Estimates for ideal, clean interfaces

BaAg₅(11-21)/ZrW₂(110) interface by estimated r2SCAN+rVV10 → work of separation 2.66 J/m²
Fm-3m Mg2Ge(110) on P213 FeSi(110) by estimated r2SCAN+rVV10 → work of separation 2.48 J/m²
Al(111) on top of ZrO₂(−111) (baddeleyite type) by estimated r2SCAN+rVV10 (remark: this method failed a lab check: a work of adhesion's change between two substrates) → work of separation 0.97 J/m²
YbIn(111)/cubic La(100) interface by estimated r2SCAN+rVV10 → work of separation 1.99 J/m²
P21/m HfTe3(001) on Im-3m Cs(100) by estimated r2SCAN+rVV10 → work of separation 1.04 J/m²
ZrTe(10-10)/ZnO(11-20) interface by estimated r2SCAN+rVV10 (remark: this method failed a lab check: work of separation) → work of separation 0.78 J/m²
Ca(111) on MgSiN2(100) (β-NaFeO2 structure) by estimated r2SCAN+rVV10 (remark: this method failed its lab check) → work of separation 1.98 J/m²
HgPo(110)/HfMo₂(110) interface by estimated r2SCAN+rVV10 → work of separation 3.03 J/m²
Nb₅Te₄(110)/BaAgP(10-12) interface by estimated r2SCAN+rVV10 (remark: this method failed a lab check: work of separation) → work of separation 0.75 J/m²
LaSe(100)/MgTe₂(100) interface by estimated r2SCAN+rVV10 (remark: this method failed a lab check: work of separation) → work of separation 1.05 J/m²
F-43m CdSe(100) on Pm-3m RbMnF3(100) by estimated r2SCAN+rVV10 → work of separation 0.72 J/m²
Pbam Y4C5(100) on Pnma ZrGe(001) by estimated r2SCAN+rVV10 → work of separation 1.45 J/m²
K₂PdCl₄(201)/Ca₃V₂O₈(100) interface by estimated r2SCAN+rVV10 → work of separation 0.48 J/m²
Pd₃S(001)/CaMg₂N₂(0001) interface by estimated r2SCAN+rVV10 (remark: this method failed a lab check: work of separation) → work of separation 1.62 J/m²
TaAs₂(20-1)/SrSn(010) interface by estimated r2SCAN+rVV10 → work of separation 1.38 J/m²
SrGd₂O₄(100)/SrZnO₂(001) interface by estimated r2SCAN+rVV10 → work of separation 1.06 J/m²